Estimates, from a fitted model

# ML-estimated band-gap energy [electronvolts]; ML-estimated formation enthalpy [eV per atom]; ML-estimated atomic volume [Å³]
N8Si5Sr2 4.28 -1.4 12.14
Nd2ZrTe5 0.35 -1.5 28.9
Mg2Ag0.96Na0.04AlS4 3.53 -1.3 21.8
K3SmSi2O7 5.68 -3.0 15.74
LiRb3TiS4 3.00 -1.5 29.3
BaZnS2O6 5.51 -2.0 14.89
S3.19Sc2Se0.81Zn 1.87 -1.8 21.2
Ba3ClO8Se3 4.49 -2.1 18.38
Gd2AsBr3 1.63 -1.9 30.3
BaC2S1.05N2O0.95 4.79 -0.9 18.14
Sm2S2.7Se0.3 2.54 -2.4 23.4
NaH4AuI2.4Br1.6O2 1.83 -0.76 21.4
Ta1.8Nb0.2PdS6 0.81 -0.9 19.34
Ca3Sm6WO15 3.86 -3.5 14.34
F7K3Ni2 5.25 -2.7 14.10
Sb2S2.6Se0.4 1.48 -0.28 24.7
TaAg3Se4 2.26 -0.45 27.7
Tl4Se3 0.66 -0.31 29.2
Ho0.08Ni0.92PS3 1.58 -0.50 19.09
CsAl7Se11 (Cmce) 3.12 -1.2 27.2
KYSiS4 3.63 -1.7 24.5
CsZrVO5 2.91 -3.0 17.11
W0.92Mo0.08Se2 1.59 -0.65 20.2
Cd4P3 0.65 -0.22 23.0
LaGdO3 5.60 -3.8 15.52
La0.98Y0.02N0.94 1.39 -1.6 18.41
Ti0.64Ge0.36O2 3.20 -2.8 10.35
Lu0.7Tb0.3VO4 3.59 -3.1 13.15
Ga8SbP7 1.89 -0.46 21.2
LiAs0.15P0.85Se2 1.74 -0.65 21.6
MgGeAs2 1.49 -0.34 24.3
In32Ir6Se21 0.92 -0.50 24.8